formula & theory & mass density [g/cm³] \\
\hline
GeTe$_{9}$ glass & an ML model of a learned potential & 5.63 \\